A fitted model's guesses for possibly hypothetical materials:

At the ML-r2SCAN meta-GGA level, triclinic RbGaSiO4 (No. 2) (remark: without LO-TO splitting) shows a highest optical phonon frequency at Γ of 1061 cm^-1.